Values estimated by a neural network for known or invented materials (not simulated directly):

Task: estimate the ML-r2SCAN+rVV10 result for the (010) face of monoclinic C₁₈H₈F₆N₂ in P2₁/c, No. 14 (from the bulk band edges).
Answer: VBM depth below vacuum 6.03 eV

Task: estimate the ML-r²SCAN result for tetragonal AuMn₂Sr₅ in I4/mcm, No. 140.
Answer: shear modulus G 11.3 GPa

Task: estimate the ML-r2SCAN+rVV10 with HSE06 band edges result for tetragonal NbP(001)/tetragonal AgGaSe₂(103) (remark: this method failed a lab check).
Answer: electron barrier height 0.45 eV

Task: estimate the ML-r²SCAN result for Fe6TeO12 in R-3.
Answer: hole mass 4.4 m_0

Q: What does an ML model of a learned potential give for amorphous Si₀.₅₁Ta₀.₄₅Y₀.₀₄Ox?
A: The mass density (ρ) is 4.46 g/cm^3.

Task: estimate the ML-r2SCAN+U and HSE06 result for NaMnSn2O6 in P-1.
Answer: optical dielectric constant 3.85

Q: What does ML-r2SCAN+rVV10 with HSE06 band edges give for cubic SrS(100) with a rhombohedral RbErS₂(0001) overlayer (remark: 4f levels left out)?
A: The valence band step from SrS to RbErS₂ is 2.91 eV.

Q: What does ML-r²SCAN give for Zr₀.₆₅Bi₀.₁₆Co₀.₁₁Cu₀.₀₈ glass (remark: a learned potential made the glass; the modulus is about 15% above a fully relaxed glass's)?
A: The Young's modulus (Y) is 71 GPa.

Q: What does ML-r²SCAN give for a-ZrO₂ covered by Ga₃Ag (remark: a learned potential made the glass)?
A: The work of adhesion Wad for rigid separation is 0.69 J m⁻².

Task: estimate the ML-r²SCAN result for monoclinic Zn₃RhAs₃ in P2₁, No. 4.
Answer: shear modulus G 32.5 GPa

Q: What does ML-r²SCAN give for Tb2ScGe6Al9 in P6/mmm?
A: The ρ(300 K) is 21.4 micro-ohm cm.

Task: estimate the ML-r²SCAN result for a Mo₃Ga/GaN(0001) stack.
Answer: specific interfacial energy 2.00 J m⁻²

Task: estimate the ML-r2SCAN+rVV10 with HSE06 band edges result for cubic VN(100)/orthorhombic AlInN₂(110) [wurtzite (10-10)] (remark: this method failed a lab check).
Answer: electron barrier height 0.35 eV

Task: estimate the ML-r2SCAN+rVV10 result for amorphous Hf₀.₈₃Ga₀.₁₇Ox (remark: a learned potential made the glass).
Answer: mass density (ρ) 8.90 g/cm^3

Q: What does ML-r2SCAN+rVV10 give for amorphous lanthanum zirconium silicon oxynitride (La₀.₄₃Zr₀.₃₁Si₀.₂₆O₀.₇₈₄N₀.₆₆₈) (remark: a learned potential made the glass)?
A: The ΔEf is -2.61 eV atom⁻¹.

Task: estimate the ML-HSE06 result for Cs3RbBa2O4 in I4/mmm.
Answer: optical dielectric constant 3.22

Task: estimate the ML-r2SCAN with HSE06 band edges result for NiAl on AlGaN2(0001) (remark: this method failed a lab check).
Answer: electron barrier height 1.73 eV

Q: What does ML-r²SCAN give for Mn3AgAsO11 in I-4?
A: The average electron effective mass is 4.1 m_0.

Task: estimate the ML-PBEsol + SOC result for YThGe in P-62m.
Answer: ρ(300 K) 97 micro-ohm cm

Q: What does ML-r²SCAN give for Li3CrO3 in R-3?
A: The average electron effective mass is 6.2 m_0.

Q: What does ML-HSE06 give for the (010) surface of Na2C2O4 in Pbam (from the bulk band edges)?
A: The VBM depth below vacuum is 6.85 eV.

Task: estimate the ML-HSE06 result for the (001) face of monoclinic Ga₄SiN₅ in P2₁, No. 4 (from the bulk band edges).
Answer: VBM depth below vacuum 6.02 eV

Task: estimate the ML-r2SCAN+D3 result for amorphous Ge47Ga6Si6Se30Te11 (remark: a learned potential made the glass).
Answer: formation energy E_f -0.08 eV atom⁻¹

Task: estimate the ML-r2SCAN with HSE06 band edges result for Ni_Zn in orthorhombic zinc gallate (ZnGa₂O₄) in Imma, No. 74 (remark: further charges may be stable).
Answer: ε(0/-) − Ev 3.92 eV